{"formula": "a-Y0.78Ba0.16Pb0.06Ox", "xc": "ML-r2SCAN", "remark": "a learned potential made the glass", "static dielectric constant": 18}